Output of a DFT surrogate for possibly hypothetical materials (not simulated directly).

- amorphous Ti66Cr34 oxide: ML-r2SCAN+rVV10 (remark: a learned potential made the glass) mass density (ρ) 4.12 g/cm^3
- tetragonal CoPt(001) on top of orthorhombic BaB₂Se₆(001): ML-r2SCAN+rVV10 with HSE06 band edges (remark: this method failed a lab check) Ec − EF at the interface 1.45 eV
- R-3 CaSnO3(01-12) on I-42d CuInS2(110), fit 2: ML-r2SCAN+rVV10 with HSE06 band edges valence band discontinuity ΔEv (positive if higher in the film) -2.55 eV
- non-crystalline Si₀.₉₃Sc₀.₀₇O₁.₉₆₅: ML-DFT (r2SCAN) (remark: a learned potential made the glass) predicted electronic gap counting tail states 4.99 eV